Estimates, from a fitted model

Columns: ML-estimated Debye temperature θ_D [kelvin]; ML-estimated highest phonon frequency [cm⁻¹]
Pr0.31La0.69 is 144, 130
ReH3C2Cl2O2 is 191, 3100
Ho2FeSi2 is 354, 360
Pt0.29Ru0.71 is 447, 240
AlCr(BIr)2 (P-62m) is 414, 700
Ti2AlC0.91N0.09 is 714, 650
LaSi2Mo2C is 425, 590
DyZn2 is 278, 180